# Output of a DFT surrogate for known or invented materials

formula & space group & functional & product of resistivity and mean free path [×10⁻¹⁶ Ω m²] \\
\hline
Ni$_{16}$Zn$_{12}$Mg$_6$Y$_{15}$ & #8 & ML-r2SCAN meta-GGA & 21.2 \\
Au$_2$TbLa$_2$As$_4$ & #8 & ML-r2SCAN meta-GGA & 39.3 \\
Ti4IrCo5 & P4/mmm & ML-r2SCAN meta-GGA & 16.6 \\
Ga$_3$Zn$_2$Sb & #49 & ML-r2SCAN meta-GGA & 13.7 \\
Ba2Ir6B & Fm-3m & ML-r2SCAN meta-GGA & 11.7 \\
Pt$_2$GaLaSb$_2$ & #164 & ML-r2SCAN meta-GGA & 27.7 \\
Pd$_8$Sn$_2$Y$_5$ & #147 & ML-r2SCAN meta-GGA & 24.3 \\
Ni$_2$IrGa$_8$ & #71 & ML-r2SCAN meta-GGA & 15.3 \\
Sn$_4$Ga$_2$La$_3$ & #12 & ML-r2SCAN meta-GGA & 26.2 \\
Ga$_3$CoZr$_2$ & #8 & ML-r2SCAN meta-GGA & 32.2 \\
Am2Mn2Sb2RhO13 & Cm & ML-r2SCAN+U & 175 \\
Ir$_2$SrAs$_2$ & #129 & ML-r2SCAN meta-GGA & 18.6 \\